# Estimates from a network trained on simulations for materials that may not exist (not calculations)

Calculations on HgP$_{2}$TeO$_{8}$ (P2$_{1}$/c) with ML-r2SCAN yield a G of 20.9 GPa.
Calculations on KSrSb (F-43m) with ML-r2SCAN+rVV10 yield a G of 9.9 GPa.